{"formula": "Ba3Sr6SiGe2S3", "sg": "P4/mmm", "xc": "ML-r²SCAN+rVV10", "R at the reflectance dip [%]": 26.5}
{"formula": "Au2Sn3", "sg": "P63/mmc", "xc": "ML-r2SCAN meta-GGA", "R at the reflectance dip [%]": 72.0}
{"formula": "GdPdIn2", "sg": "P4/nmm", "xc": "ML-r²SCAN+rVV10", "R at the reflectance dip [%]": 46.1}
{"formula": "Y3Rh7Si4", "sg": "C2/m", "xc": "ML-r2SCAN meta-GGA", "R at the reflectance dip [%]": 50.3}
{"formula": "In8Sn2Pd3Au3", "sg": "Fm-3m", "xc": "ML-r²SCAN+rVV10", "R at the reflectance dip [%]": 69.6}
{"formula": "BaCuIrGe2", "sg": "P3m1", "xc": "ML-r2SCAN meta-GGA", "R at the reflectance dip [%]": 32.3}
{"formula": "Fe3Ba3Cu2", "sg": "Immm", "xc": "ML-r2SCAN meta-GGA", "R at the reflectance dip [%]": 44.0}
{"formula": "Ca2Y3AgSi4", "sg": "P-4m2", "xc": "ML-r2SCAN meta-GGA", "R at the reflectance dip [%]": 41.9}
{"formula": "TaV3Ga2Si8Pt10", "sg": "R-3m", "xc": "ML-r2SCAN meta-GGA", "R at the reflectance dip [%]": 45.8}
{"formula": "Nb6NiPt", "sg": "R-3", "xc": "ML-r2SCAN meta-GGA", "R at the reflectance dip [%]": 62.8}
{"formula": "NdMnNiC2", "sg": "I-4m2", "xc": "ML-r2SCAN meta-GGA", "R at the reflectance dip [%]": 41.5}
{"formula": "Ti2Pd8As", "sg": "Immm", "xc": "ML-r2SCAN meta-GGA", "R at the reflectance dip [%]": 55.0}